Throughout this document, values are a machine-learned model's estimates of what the named functional would produce, not calculations or measurements. Some random noise has been added.

In the case of a vacancy on the Sc sublattice adjacent to the N-on-O substitution in Sc2O3 (remark: all defects neutral), the binding energy from estimated HSE06 is 1.1 eV.
For the first-neighbour pair formed by an extra Ag atom between lattice sites and one Mg atom in place of a host La atom in LaAlO3 (R-3c), the pair stabilization energy (energy saved by combining two neutral defects into a neutral complex) expected from estimated HSE06 is 6.8 eV.
Property: complex binding energy (sum of the two neutral formation energies minus that of the neutral pair); system: the first-neighbour pair formed by vanadium at a site normally held by Si and Ga at a site normally held by Si in 3C-SiC; estimated HSE06 value: 2.4 eV.
The short answer is that the estimated HSE06 pair stabilization energy (energy saved by combining two neutral defects into a neutral complex) for the Ru-on-Mo substitution and the Si-on-S substitution on neighbouring sites in monolayer MoS2 is 1.22 eV.
With the estimated HSE06 functional, the binding energy (energy released when two neutral defects form a neutral pair) for the nearest-neighbour configuration of a single Sn atom replacing Ga and Bi at a site normally held by P in GaP works out to 0.4 eV.
Q: What is the estimated HSE06 neutral-pair binding energy for a single C interstitial directly beside substitutional F on the O site in monoclinic ZrO2? A: 1.8 eV.
In the estimated HSE06 description of zinc-blende GaAs containing the Co_i defect and Cl substituting for As as nearest neighbours (remark: all defects neutral), the pair binding energy is about 0.65 eV.
Within estimated HSE06, the pairing energy (isolated neutral defects minus neutral pair, positive if bound) for a single Nb interstitial captured by the Zn vacancy in ZnTe (F-43m) comes to about 3.8 eV.
Here the pair dissociation energy (energy needed to split the neutral pair into isolated neutral defects) for the nearest-neighbour configuration of one Al atom in an interstitial position and substitutional Nb on the Al site in wurtzite AlN is given by estimated HSE06 as -0.5 eV.
Estimated HSE06 neutral complex binding energy for a pair of adjacent defects in bulk 2H-WS2 comprising F at a site normally held by S and O on the S sublattice: 0.0 eV.
We consider a pair of adjacent defects in ZrO2 comprising substitutional Ba on the Zr site and N substituting for O, for which the estimated HSE06 association energy (energy released on pairing, with all species neutral) is 1.16 eV.
